Estimated by a model fitted to DFT

* cubic Sc2O3 (Ia-3), N on O's site next to interstitial Li: ML-HSE06 hybrid DFT complex binding energy for neutral pair from neutral constituents (energy released on pairing) 3.83 eV
* alpha-quartz SiO2 (#154), pair made of interstitial K and a missing O atom: ML-HSE06 hybrid DFT complex binding energy for neutral pair from neutral constituents (energy released on pairing) 1.57 eV
* alpha-quartz GeO2 (#152), pair made of interstitial Ni and W replacing Ge: ML-predicted HSE06 hybrid DFT complex binding energy for W_Ge (q = 0) + Ni_i (q = 0) + e⁻ -> (W_Ge–Ni_i) (q = -1) (energy released on pairing) 0.53 eV
* GaAs, pair made of Zn replacing Ga and Li replacing Ga: ML-predicted HSE06 hybrid DFT complex binding energy for Li_Ga (q = 0) + Zn_Ga (q = -1) -> (Li_Ga–Zn_Ga) (q = -1) (energy released on pairing) 0.12 eV
* wurtzite AlN (P63mc), S on N's site next to interstitial K: ML-HSE06 hybrid DFT complex binding energy for S_N (q = 0) + K_i (q = +1) -> (S_N–K_i) (q = +1) (energy released on pairing) 0.18 eV
* o-HfO2 (#29), pair made of interstitial Li and La replacing Hf: ML-predicted HSE06 hybrid DFT complex binding energy for La_Hf (q = 0) + Li_i (q = +1) -> (La_Hf–Li_i) (q = +1) (energy released on pairing) 0.17 eV
* hexagonal La2O3 (P-3m1), Hf on La's site next to interstitial C: ML-HSE06 hybrid DFT complex binding energy for Hf_La (q = +1) + C_i (q = +4) -> (Hf_La–C_i) (q = +5) (energy released on pairing) 0.46 eV
* CuAu-I ordered GaInAs2 (#115), pair made of Re replacing In and P replacing In, an ordered alloy: ML-estimated HSE06 hybrid DFT complex binding energy for P_In (q = +1) + Re_In (q = +1) -> (P_In–Re_In) (q = +2) (energy released on pairing) 0.18 eV
* 4H-SiC, pair made of interstitial K and a missing C atom: ML-estimated HSE06 hybrid DFT complex binding energy for neutral pair from neutral constituents (energy released on pairing) 2.49 eV
* alpha-Al2O3, pair made of Mn replacing Al and Mg replacing Al: estimated HSE06 hybrid DFT complex binding energy for Mg_Al (q = -1) + Mn_Al (q = 0) -> (Mg_Al–Mn_Al) (q = -1) (energy released on pairing) 0.14 eV
* m-ZrO2, pair made of a Zr-on-O antisite and F replacing O: ML-predicted HSE06 hybrid DFT complex binding energy for F_O (q = +1) + Zr_O (q = +1) -> (F_O–Zr_O) (q = +2) (energy released on pairing) 0.22 eV
* Si, pair made of interstitial Cr and substitutional As: estimated HSE06 hybrid DFT complex binding energy for As_Si (q = +1) + Cr_i (q = +1) -> (As_Si–Cr_i) (q = +2) (energy released on pairing) -0.41 eV
* hexagonal BN, pair made of Hf replacing B and Hf replacing B: surrogate HSE06 hybrid DFT complex binding energy for p-type limit, E_F = E_v (energy released on pairing) -0.39 eV
* α-SnO (#129), pair made of K replacing Sn and Ba replacing Sn: ML-predicted HSE06 hybrid DFT complex binding energy for p-type limit, E_F = E_v (energy released on pairing) 0.36 eV
* tetragonal TiSrO3, pair made of interstitial Mn and Sc replacing Ti: ML-predicted HSE06 hybrid DFT complex binding energy for Sc_Ti (q = -1) + Mn_i (q = +1) -> (Sc_Ti–Mn_i) (q = 0) (energy released on pairing) 0.08 eV
* ZnSe, pair made of Mg replacing Zn and Be replacing Zn: ML-HSE06 hybrid DFT complex binding energy for Be_Zn (q = 0) + Mg_Zn (q = 0) -> (Be_Zn–Mg_Zn) (q = 0) (energy released on pairing) 0.08 eV